## glassy H₆₁Si₃₉ (mass density 2.156 g cm⁻³)
ML-r2SCAN+rVV10 results
remark: a learned potential made the glass
modulus of elasticity in tension: 83 GPa

## KSn2Br5 (I4/mcm), (103) surface, from the bulk band edges
ML-hybrid DFT (HSE06) results
ionization potential (IP): 6.5 eV

## As₂BaSn (I4̄2d)
ML-HSEsol results
ε_s: 20

## Bi₂O₁₂Se₃Te (P1̄)
ML-DFT (r2SCAN) results
electron band mass: 1.7 m0

## C₁₀H₁₂N₂O₂S (P1̄)
ML-DFT (r2SCAN) results
remark: without LO-TO splitting
highest-frequency Γ mode without LO–TO splitting: 3217 cm⁻¹

## glassy (SiO₂)₀.₇₆(SrO)₀.₁₅(HfO₂)₀.₀₉
ML-r2SCAN+rVV10 results
remark: a learned potential made the glass
dens.: 3.2 g/cm3

## GdY3V4O16 (C222), at 300 K
ML-DFT (r2SCAN) results
κ_L (isotopically pure): 7 W m⁻¹ K⁻¹

## In₀.₂₅Al₀.₀₆₂₅Ga₀.₆₈₇₅Sb/indium arsenide heterojunction, (001) orientation, at the in-plane lattice constant of GaSb
ML-HSE06 + spin-orbit coupling results
remark: this method failed a lab check
valence band offset E_v(first layer) − E_v(second layer): 0.6 eV

## AgCa₃Sr₃Zn₂ (P6₃/mmc)
ML-DFT (r2SCAN) results
bulk resistivity at room temperature: 58 μΩ cm

## zinc(0001) coating on lithium metasilicate-type lithium metasilicate (100)
ML-r2SCAN+rVV10 results
remark: this method failed a lab check
ideal work of separation: 0.4 J/m2

## BeFe₃TiW (P6₃mc)
ML-DFT (r2SCAN) results
B_0: 178 GPa

## Nb₁₁RhTa₃V (Fm3̄m)
ML-DFT (r2SCAN) results
plasma frequency ω_p: 5.1 eV